1. non-crystalline Ba14As17Te69 (at.%): ML-r2SCAN with HSE06's shift (remark: a learned potential made the glass; this method failed a lab check) estimated Tauc gap 0.84 eV
2. orthorhombic SnInPt4 in Pmmm: ML-r²SCAN plasma frequency 5.38 eV
3. non-crystalline Ge33Sb34Te22Se11 (at.%): ML-r2SCAN with HSE06's shift (remark: a learned potential made the glass; this method failed a lab check) estimated Tauc gap 0.32 eV
4. monoclinic CdSiO3 in C2/m, F substitutional on O: ML-HSE06 (remark: further charges may be stable) transition level above valence band (+1/0) 3.99 eV
5. triclinic PbCs2O2 in P-1, N substitutional on O: an ML model of the study of a defect (r2SCAN+rVV10, against HSE06's band edges) (remark: further charges may be stable) defect's formation energy in mid-gap, under the growth that favours it 2.80 eV
6. BiB3O6 in P21/c, Sn on Bi's site: ML-r2SCAN with HSE06 band edges (remark: further charges may be stable) transition level above valence band (0/-1) 2.18 eV
7. triclinic ordered Cs1.5K2.5Zn3SnSb3As in P-1: ML-HSE06 estimated band gap 0.95 eV
8. hexagonal Zr (0001) on cubic SrO (100): ML-r2SCAN+rVV10 with HSE06 band edges (remark: this method failed a lab check) electron barrier 0.44 eV
9. orthorhombic SnAlPt in Cmce: ML-r²SCAN formation energy -0.67 eV/atom
10. monoclinic ThMgY2O6 in P2_1/c: ML-r²SCAN shear modulus 67 GPa
11. Hf3Pt2Ag3 in Pnma: ML-r²SCAN estimated band gap 0.00 eV
12. tetragonal CoMnYC2 in I-4m2: ML-r²SCAN formation energy -0.17 eV/atom
13. monolayer SnS2 on Sn(101): ML-r2SCAN+rVV10 with HSE06 band edges (remark: this method failed a lab check) electron barrier 0.19 eV
14. YZr3N4 in Cmmm, (021) surface: ML-r²SCAN work function 1.81 eV
15. amorphous Y88N12 at 2.246 g/cm³: ML-r2SCAN+rVV10 (remark: a learned potential made the glass) formation energy -0.28 eV/atom
16. monoclinic InZnAgTe3 in Cm, Mg substitutional on In: ML-HSE06 (remark: further charges may be stable) transition level above valence band (0/-1) 0.04 eV
17. Bi2WO6 in C2, temperature: 300: ML-r²SCAN mean lattice thermal conductivity with one isotope of each element at 300 K by the Boltzmann equation in r2SCAN 1.61 W/(m K)
18. Rb2AgYSe4 in Pnma: ML-HSE06 estimated band gap 1.09 eV
19. indium in titanium at 900 K: ML-r²SCAN free energy of segregation to grain boundaries -0.23 eV
20. V2C on H-terminated diamond(110): ML-r2SCAN with HSE06 band edges (remark: this method failed a lab check) electron barrier 4.85 eV
21. interface between Co (0001) and wurtzite-type ZnO (11−20): ML-r2SCAN+rVV10 (remark: this method failed a lab check) work of separation 1.68 J/m²
22. interface of PbTi0.5Zr0.5O3 with Pb0.5Ba0.5HfO3, (001) orientation, at the in-plane lattice constant of BaSnO3: an ML model of a dielectric-dependent hybrid + spin-orbit coupling (remark: this method failed a lab check) electron barrier from the first layer into the second 0.89 eV
23. tetragonal WThLi2N4 in I4_1/acd: ML-HSE06 electronic permittivity 5.81
24. cubic GaGe2As3O13 in P2_13: ML-r²SCAN electronic permittivity by r2SCAN 3.05
25. rhombohedral SmRbSe2 in R-3m, Se interstitial, in the growth regime where the defect forms most readily: ML-r2SCAN+rVV10 with HSE06 band edges (remark: further charges may be stable) formation energy with Fermi level in mid gap 1.53 eV
26. monoclinic Nb2CoTe6Mo in C2/m: ML-r2SCAN+rVV10 formation energy -0.37 eV/atom
27. triclinic Co3Mg6YO20 in P1: ML-r2SCAN+U+rVV10 mean electron effective mass 13.5 m_e
28. tetragonal Sn2CaTe3 in I4/mmm, (100) facet: ML-r²SCAN ionization energy 4.28 eV
29. orthorhombic MgCaS2 in Pna2_1: ML-r²SCAN estimated band gap 3.96 eV
30. monoclinic Ba6Te3Se2S in C2/m: ML-HSE06 estimated band gap 2.37 eV
31. monoclinic Ac6Ge2ClS3 in C2/m: ML-r2SCAN+rVV10 estimated band gap 0.00 eV
32. triclinic WMo2In3I12 in P1, In/W site exchange, charge: 0: ML-r2SCAN+U energy to exchange two nearby atoms 1.18 eV